- Fm-3m ThN(100) on R-3m CaCN2(11-20), fit 3: ML-r2SCAN+rVV10 (remark: this method failed a lab check) interfacial work of separation 0.91 J/m²
- amorphous 52HfO₂·35GeO₂·13ZnO: ML-r2SCAN with HSE06's shift (remark: a learned potential made the glass; this method failed a lab check) estimated optical band gap (Tauc) 4.97 eV
- Te₄W₄SO₇ in Cmmm, orthorhombic: ML-r2SCAN+U (remark: without LO-TO splitting) maximum zone-center phonon frequency (no LO-TO splitting) 794 cm^-1
- orthorhombic Pd₃Te₂(010) on a cubic SrMnO₃(111) substrate: ML-r2SCAN+rVV10 with HSE06 band edges (remark: this method failed a lab check) n-type SBH 0.36 eV
- TiSc₂MgS₆ in R-3, rhombohedral, S-on-Mg antisite defect (S(Mg)): ML-HSE06 (remark: further charges may be stable) (0/+) charge transition level above the VBM 0.67 eV
- RuMo/a-HfO₂ gate stack: ML-r²SCAN (remark: a learned potential made the glass; this method failed a lab check) gate electrode EWF 4.04 eV
- oxygen in aluminum at 450 K: ML-r²SCAN free energy of solute segregation to grain boundaries -0.35 eV
- Hg₃Zn₂AlAsS₅ in Pmm2, orthorhombic: ML-HSE06 with spin-orbit coupling where it matters, averaged at 300 K, over all directions direction-averaged hole mass from HSE06 0.57 m0
- Cu₂BiSbS₄ in Pm, monoclinic: ML-r²SCAN m_h* 1.03 m0
- MgO2 in Pa-3, Cl on O's site: ML-r2SCAN with HSE06 band edges (remark: further charges may be stable) (0/+) charge transition level above the VBM 2.05 eV
- Ni₁₅In₄Be₃Mn₂Ti₆ in P2/m, monoclinic: ML-r²SCAN shear elastic modulus 57 GPa
- Li₂GeS₂ in Immm, orthorhombic, Zn-for-Li substitution (Zn(Li)), under the most favorable growth conditions for the defect: ML-r2SCAN with HSE06 band edges (remark: further charges may be stable) E_form (E_F at midgap) 0.62 eV
- CaPt3 in Pm-3m, (211) surface: ML-r²SCAN surface energy σ 1.29 J/m²
- Ag(110) contact to single-layer GaSe: ML-r2SCAN+rVV10 with HSE06 band edges (remark: this method failed a lab check) n-type SBH 0.53 eV
- amorphous Ge₁₈Sb₁₂Te₂₈S₄₂: ML-r2SCAN+rVV10 (remark: a learned potential made the glass) material density 4.16 g/cc
- KBa2GaO4 in Pnma: ML-r²SCAN shear elastic modulus 30.2 GPa
- VNbO₅ in P4/n, tetragonal, (001) surface plane: an ML model of the study of adsorption in HSE06+D4 (starting from r2SCAN's structures) HSE06-D4 adsorption energy of OH 2.54 eV
- cubic LiBr(110)/orthorhombic MgGeN₂(100): ML-r2SCAN+rVV10 with HSE06 band edges valence band lineup (LiBr measured from MgGeN₂) -0.86 eV
- hexagonal Cr₂AlC(10-10)/orthorhombic Ca₃VN₃(100): ML-r2SCAN+rVV10 (remark: this method failed a lab check) interfacial work of separation 1.17 J/m²
- GaCaGe in P6₃/mmc, hexagonal: ML-r²SCAN electron-phonon resistivity at 300 K 96 μΩ cm
- ordered Sc₀.₅Al₀.₅N in Pna2₁, orthorhombic: ML-r²SCAN (remark: without LO-TO splitting) maximum zone-center phonon frequency (no LO-TO splitting) 750 cm^-1
- SiNCl in Pca21, (110) surface: ML-r2SCAN+rVV10 surface energy σ 0.13 J/m²
- BiAgTe2 in P-421m: ML-r2SCAN and r2SCAN+rVV10 ε_s 70
- Cu₃Pt₂ in C2/m, monoclinic: ML-r²SCAN plasma energy 5.39 eV